formula, space group, case, method, remark, "formation energy (charge +1, Fermi level at VBM) [eV]"
Nb2BaO6, Pbam, "tungsten replacing niobium, optimal growth conditions for forming the defect", ML-r2SCAN with HSE06 band edges, further charges may be stable, -3.41
Al4GeC4, P63mc, "germanium vacancy, optimal growth conditions for forming the defect", ML-r2SCAN with HSE06 band edges, further charges may be stable, 4.18
Cd2GeP4, Pnma, "oxygen replacing phosphorus, optimal growth conditions for forming the defect", ML-r2SCAN with HSE06 band edges, further charges may be stable, 1.25
SrGeTeO6, P312, "hydrogen interstitial, optimal growth conditions for forming the defect", ML-r2SCAN with HSE06 band edges, further charges may be stable, -2.17
CdHgTe2, Pmn21, "iodine replacing tellurium, optimal growth conditions for forming the defect", ML-r2SCAN+rVV10 with HSE06 band edges, further charges may be stable, -0.02
SrBi2O4, C2/m, "Cl on O's site, in the growth that favours it most", ML-r2SCAN+rVV10 with HSE06 band edges, further charges may be stable, -0.85
Sr2Ge, Pnma, "tin replacing germanium, optimal growth conditions for forming the defect", ML-r2SCAN with HSE06 band edges, further charges may be stable, 0.29
MoPr2O6, I41/acd, "antisite molybdenum on the praseodymium sublattice, optimal growth conditions for forming the defect", ML-r2SCAN with HSE06 band edges, further charges may be stable, -1.02